Estimates from a network trained on simulations for real and hypothetical materials.

We ran ML-r2SCAN on ZnAu2AgCa2 [Ibam] and found that its formation energy from the elements is -0.57 eV atom⁻¹.

We ran ML-r2SCAN on Co16Mn7ScSi8 [R3m] and found that its formation energy from the elements is -0.46 eV atom⁻¹.

When InRhRuHf [F-43m] is calculated with ML-r2SCAN, the formation energy from the elements is -0.75 eV atom⁻¹.

When Er3In2Ni3C2 [R3m] is calculated with ML-r2SCAN, the formation energy from the elements is -0.52 eV atom⁻¹.

We ran ML-r2SCAN on Ba6CaNi2W3O18 [I4/mmm] and found that its formation energy from the elements is -2.77 eV atom⁻¹.

When Er2Se3O12 [Pbcn] is calculated with ML-r2SCAN, the formation energy from the elements is -1.75 eV atom⁻¹.

When C6H4Au2Cl6N2S2 [C2/c] is calculated with ML-r2SCAN+rVV10, the formation energy from the elements is -0.16 eV atom⁻¹.

When Ni2ZnF6 [P-31m] is calculated with ML-r2SCAN, the formation energy from the elements is -2.33 eV atom⁻¹.

When Zn9Pt2La [I41/amd] is calculated with ML-r2SCAN, the formation energy from the elements is -0.49 eV atom⁻¹.

When Rh6CoGa3Cr3Zn [Imma] is calculated with ML-r2SCAN, the formation energy from the elements is -0.44 eV atom⁻¹.

When GeAs2Se4 [P42/m] is calculated with ML-r2SCAN+rVV10, the formation energy from the elements is -0.14 eV atom⁻¹.

We ran ML-r2SCAN+rVV10 on NpIn3Te2 [P-3m1] and found that its formation energy from the elements is -0.55 eV atom⁻¹.

When Au2Pt4Cu3Ti4 [P6/mmm] is calculated with ML-r2SCAN, the formation energy from the elements is -0.62 eV atom⁻¹.

When LaMgAl3 [Pbcm] is calculated with ML-r2SCAN, the formation energy from the elements is -0.34 eV atom⁻¹.

We ran ML-r2SCAN+rVV10 on Sb2TeS5 [Cmcm] and found that its formation energy from the elements is -0.06 eV atom⁻¹.

We ran ML-r2SCAN on Al3Yb [P63/mmc] and found that its formation energy from the elements is -0.38 eV atom⁻¹.

When V4CsSb12 [P2/m] is calculated with ML-r2SCAN, the formation energy from the elements is -0.18 eV atom⁻¹.

When Co8CaAs24 [C2/c] is calculated with ML-r2SCAN, the formation energy from the elements is -0.29 eV atom⁻¹.

We ran ML-r2SCAN on LaPdF6 [Fm-3m] and found that its formation energy from the elements is -2.89 eV atom⁻¹.

When OsTaSi [P-62m] is calculated with ML-r2SCAN, the formation energy from the elements is -0.58 eV atom⁻¹.

When W2InNaO8 [P-3m1] is calculated with ML-r2SCAN, the formation energy from the elements is -2.20 eV atom⁻¹.

When UHgLiCl6 [P312] is calculated with ML-r2SCAN+rVV10, the formation energy from the elements is -1.75 eV atom⁻¹.

When Zr7Hf14C24 [Pca21] is calculated with ML-r2SCAN, the formation energy from the elements is -0.86 eV atom⁻¹.

When Ni8MnSc3 [R3m] is calculated with ML-r2SCAN, the formation energy from the elements is -0.42 eV atom⁻¹.